Surrogate-model predictions

* Ni3Sn4(20-1) [C2/m]/HfN(100) [Fm-3m] interface: ML-predicted r2SCAN+rVV10 work of separation 2.03 J/m²
* TiN(001) on β-gallia-structured Al2O3(100): ML-predicted r2SCAN+rVV10 (remark: this method failed a lab check: a work of adhesion's change between two substrates) work of separation 0.61 J/m²
* Nb3Pt(111) [Pm-3n]/SnS2(0001) [P-3m1] interface: ML-predicted r2SCAN+rVV10 (remark: this method failed a lab check: work of separation) work of separation 3.93 J/m²
* Pm-3n Nb3Au(110) on I41/amd Sn(101): ML-predicted r2SCAN+rVV10 work of separation 3.15 J/m²